ML estimates for possibly hypothetical materials (not calculations)

Calculations on Y<sub>4</sub>C<sub>2</sub>O<sub>3</sub> [No. 58] with ML-DFT (r2SCAN) yield a predicted least direct gap slope with log volume of 1.33 eV.
Calculations on PbSr<sub>5</sub>Br<sub>12</sub> [No. 12] with ML-r2SCAN+rVV10 yield a predicted least direct gap slope with log volume of 1.09 eV.
Calculations on GaNb<sub>2</sub>TaSrO<sub>10</sub> [No. 12] with ML-DFT (r2SCAN) yield a predicted least direct gap slope with log volume of -1.59 eV.
With ML-DFT (r2SCAN), we obtain for MnMgSrSe<sub>3</sub> [No. 63] a predicted least direct gap slope with log volume of 1.43 eV.
With ML-DFT (r2SCAN), we obtain for Ca<sub>2</sub>Ba<sub>3</sub>Ge<sub>2</sub>N<sub>6</sub> [No. 15] a predicted least direct gap slope with log volume of -4.04 eV.
Calculations on Zn<sub>5</sub>OS<sub>4</sub> [No. 119] with ML-DFT (r2SCAN) yield a predicted least direct gap slope with log volume of -3.57 eV.
Calculations on ZnSr<sub>2</sub>As<sub>2</sub> [No. 36] with ML-r2SCAN+rVV10 yield a predicted least direct gap slope with log volume of -2.90 eV.
Calculations on K2Ba2O3 [I213] with ML-DFT (r2SCAN) yield a predicted least direct gap slope with log volume of -1.98 eV.
With ML-DFT (r2SCAN), we obtain for Ti<sub>3</sub>Cu<sub>2</sub>O<sub>8</sub> [No. 186] a predicted least direct gap slope with log volume of 1.02 eV.
Calculations on ordered Mg<sub>2</sub>Ge<sub>0.5</sub>Si<sub>0.5</sub> [No. 123] with ML-DFT (r2SCAN) yield a predicted least direct gap slope with log volume of 0.77 eV.
With ML-r2SCAN+U, we obtain for TiYLa<sub>2</sub>H<sub>3</sub>O<sub>8</sub> [No. 15] a predicted least direct gap slope with log volume of -0.73 eV.
With ML-DFT (r2SCAN), we obtain for Ca<sub>2</sub>PH [No. 166] a predicted least direct gap slope with log volume of 1.15 eV.
Calculations on Ti<sub>2</sub>BiNaO<sub>6</sub> [No. 38] with ML-DFT (r2SCAN) yield a predicted least direct gap slope with log volume of 1.45 eV.
With ML-DFT (r2SCAN), we obtain for TaYSr<sub>2</sub>O<sub>6</sub> [No. 225] a predicted least direct gap slope with log volume of -2.17 eV.
With ML-r2SCAN+rVV10, we obtain for Sr2In15SbSe40 [P-3] a predicted least direct gap slope with log volume of 0.01 eV.
Calculations on Bi<sub>4</sub>Mg<sub>10</sub>Te<sub>4</sub>SeS [No. 44] with ML-r2SCAN+rVV10 yield a predicted least direct gap slope with log volume of -1.01 eV.
With ML-DFT (r2SCAN), we obtain for SiV<sub>4</sub>Te<sub>4</sub>S<sub>4</sub> [No. 4] a predicted least direct gap slope with log volume of 0.54 eV.
With ML-r2SCAN+rVV10, we obtain for Ga2ZnCs27Sb3Te13 [P-1] a predicted least direct gap slope with log volume of -1.39 eV.
With ML-DFT (r2SCAN), we obtain for CrAgTeSe<sub>2</sub>S<sub>2</sub> [No. 5] a predicted least direct gap slope with log volume of 1.91 eV.
With ML-r2SCAN+rVV10, we obtain for LaGaTe3 [C2/m] a predicted least direct gap slope with log volume of 1.72 eV.
With ML-DFT (r2SCAN), we obtain for Ta<sub>2</sub>ZrZnO<sub>8</sub> [No. 3] a predicted least direct gap slope with log volume of -1.85 eV.
Calculations on Cs<sub>3</sub>I<sub>2</sub>N<sub>3</sub>O<sub>9</sub>F<sub>6</sub> [No. 15] with ML-DFT (r2SCAN) yield a predicted least direct gap slope with log volume of 0.87 eV.
With ML-DFT (r2SCAN), we obtain for ZnNH<sub>2</sub>F [No. 33] a predicted least direct gap slope with log volume of -0.92 eV.
Calculations on Fe<sub>6</sub>SiGe<sub>2</sub>O<sub>15</sub> [No. 44] with ML-DFT (r2SCAN) yield a predicted least direct gap slope with log volume of 0.58 eV.
Calculations on KDyC<sub>2</sub>O<sub>6</sub> [No. 15] with ML-DFT (r2SCAN) (remark: 4f levels left out) yield a predicted least direct gap slope with log volume of -2.25 eV.
With ML-DFT (r2SCAN), we obtain for In<sub>2</sub>La<sub>2</sub>SrS<sub>7</sub> [No. 115] a predicted least direct gap slope with log volume of -1.49 eV.
Calculations on AgTbSrSe<sub>3</sub> [No. 63] with ML-r2SCAN+rVV10 (remark: 4f levels left out) yield a predicted least direct gap slope with log volume of 0.67 eV.
Calculations on Sn<sub>4</sub>O<sub>5</sub>N<sub>2</sub> [No. 108] with ML-DFT (r2SCAN) yield a predicted least direct gap slope with log volume of -7.97 eV.
Calculations on SnCdAs<sub>2</sub> [No. 122] with ML-r2SCAN+rVV10 yield a predicted least direct gap slope with log volume of -4.36 eV.
Calculations on Ge12H9GdN2O8 [Cc] with ML-r2SCAN+rVV10 yield a predicted least direct gap slope with log volume of 1.71 eV.
With ML-DFT (r2SCAN), we obtain for Zn<sub>2</sub>Sc<sub>6</sub>Mg<sub>4</sub>O<sub>15</sub> [No. 156] a predicted least direct gap slope with log volume of -1.85 eV.
Calculations on ErCuAs2Se6 [P-31c] with ML-r2SCAN+rVV10 (remark: 4f levels left out) yield a predicted least direct gap slope with log volume of 0.70 eV.